formula & space group & functional & valence-band separation E$_{v1}$ − E$_{v2}$ within the VBM spin channel [eV] \\
\hline
Cs$_2$MoBr$_4$I$_2$ & C2/m, no. 12 & ML-r2SCAN+U+rVV10 & 0.037 \\